Estimates, from a fitted model

# ML-estimated lattice constant a [Å]; ML-estimated enthalpy of formation from the elements [eV/atom]; ML-estimated volume per atom [Å³]
V2FeC (No. 194) | 2.996, -0.35, 10.82
VPd8 (No. 139) | 6.75, -0.13, 14.51
Ir0.58V0.072Rh0.288Se2 (No. 205) | 7.35, -0.45, 18.92
P-3m1 Cs2TaF6 | 6.54, -3.28, 19.46
V3.7Ga0.3 (No. 229) | 6.298, -0.09, 13.82
R-3m Ce2Mn17N3 | 6.249, -0.37, 13.07
AuPdSn (No. 189) | 5.654, -0.39, 17.80
CaBi3 (No. 123) | 4.618, -0.46, 30.5